Machine-learning estimates, not calculations

- Co2MnGe(110) grown on Ag(110): ML-r²SCAN+rVV10 work of separation 2.53 J/m2
- rhombohedral MoS2(0001) grown on hexagonal CdSe(0001)B: ML-r²SCAN+rVV10 work of separation 0.31 J/m2